Machine-learning estimates, not calculations

trigonal GeO<sub>2</sub> (10-10) on a Ca<sub>3</sub>BN<sub>3</sub> (110) substrate
functional: ML-estimated r2SCAN+rVV10
work of separation W<sub>sep</sub>: 1.8 J/m^2

Zr (10-10) on a Cu<sub>2</sub>HgSiS<sub>4</sub> (110) substrate
functional: ML-estimated r2SCAN+rVV10
remark: this method failed a lab check: work of separation
work of separation W<sub>sep</sub>: 2.7 J/m^2

Ir (111) coating on Si-terminated V<sub>3</sub>Si (111)
functional: ML-estimated r2SCAN+rVV10
remark: this method has passed no lab check, and failed one on pairs that react
work of separation W<sub>sep</sub>: 5 J/m^2

TmIn<sub>3</sub> (111) on a BaMoO<sub>3</sub> (111) substrate
functional: ML-estimated r2SCAN+rVV10
work of separation W<sub>sep</sub>: 2.3 J/m^2

ScGe (010) on a SrTiO<sub>3</sub> (110) substrate
functional: ML-estimated r2SCAN+rVV10
remark: this method failed a lab check: work of separation
work of separation W<sub>sep</sub>: 1.5 J/m^2

cubic C (111) on a CrGeTe<sub>3</sub> (0001) substrate
functional: ML-estimated r2SCAN+rVV10
work of separation W<sub>sep</sub>: 1.9 J/m^2

HoRh (110) on a SrAg<sub>5</sub> (11-21) substrate
functional: ML-estimated r2SCAN+rVV10
work of separation W<sub>sep</sub>: 2 J/m^2

SrPd<sub>2</sub> (111) on a HfIr<sub>3</sub> (111) substrate
functional: ML-estimated r2SCAN+rVV10
work of separation W<sub>sep</sub>: 3.1 J/m^2

Ti<sub>3</sub>O (0001) on a ScAlN<sub>2</sub> (100) [wurtzite (11-20)] substrate
functional: ML-estimated r2SCAN+rVV10
remark: this method failed a lab check: work of separation
work of separation W<sub>sep</sub>: 3.9 J/m^2

NiSb<sub>2</sub> (101) on a MgV<sub>2</sub>O<sub>6</sub> (001) substrate
functional: ML-estimated r2SCAN+rVV10
remark: this method failed a lab check: work of separation
work of separation W<sub>sep</sub>: 0.4 J/m^2

Cu<sub>3</sub>Sn (001) on a TiTc (100) substrate
functional: ML-estimated r2SCAN+rVV10
work of separation W<sub>sep</sub>: 3.3 J/m^2

V<sub>3</sub>B<sub>2</sub> (100) on a CoPt (001) substrate
functional: ML-estimated r2SCAN+rVV10
work of separation W<sub>sep</sub>: 5.4 J/m^2

CoSb<sub>3</sub> (110) on a K<sub>2</sub>O (110) substrate
functional: ML-estimated r2SCAN+rVV10
work of separation W<sub>sep</sub>: 1.5 J/m^2

Ni<sub>2</sub>In<sub>3</sub> (0001) on a RbNdO<sub>2</sub> (0001) substrate
functional: ML-estimated r2SCAN+rVV10
remark: this method failed a lab check: work of separation
work of separation W<sub>sep</sub>: 0.5 J/m^2

ZrPtGe (001) on a hexagonal CdS (10-10) substrate
functional: ML-estimated r2SCAN+rVV10
remark: this method failed a lab check: work of separation
work of separation W<sub>sep</sub>: 1.6 J/m^2

ZrIr<sub>3</sub> (100) on a Mo (110) substrate
functional: ML-estimated r2SCAN+rVV10
work of separation W<sub>sep</sub>: 5.9 J/m^2